Estimated by a model fitted to DFT

| Compound | Symmetry | System | Theory | Result |
|---|---|---|---|---|
| polar orthorhombic HfO2 | - | fluorine replacing an oxygen atom next to iodine substituting for oxygen | surrogate HSE06 | pair binding energy (F_O(+1) + I_O(+3) → F_O–I_O(+4)) -0.22 eV |
| 4H-SiC | - | nearest-neighbour configuration of the Si-on-C substitution and Bi substituting for Si | surrogate HSE06 | pair binding energy for a Fermi level at the conduction band's bottom 0.28 eV |
| wurtzite AlN | P63mc | arsenic substituting for nitrogen next to a carbon atom occupying a nitrogen site | surrogate HSE06 | complex binding energy for total charge +1 1.39 eV |